According to ML-r2SCAN+rVV10, monolayer antimonene on Ga(010) has a unrelaxed work of separation of 0.97 J/m².

According to ML-r2SCAN+rVV10, the ML HfS<sub>2</sub>/Nb (110) interface has a unrelaxed work of separation of 2.47 J/m².

At the ML-r2SCAN+rVV10 level, the ML SnSe/CoSi<sub>2</sub> (111) interface shows a unrelaxed work of separation of 0.94 J/m².

At the ML-r2SCAN+rVV10 level, the ML PtS<sub>2</sub>/NbC (100) interface shows a unrelaxed work of separation of 1.12 J/m².